# Estimates from a network trained on simulations for materials that may not exist (not simulated directly)

ML-r2SCAN+rVV10 with HSE06 band edges run on AgMg(110) on SiO2(101) (α-cristobalite structure) finished: n-type SBH = 2.91 eV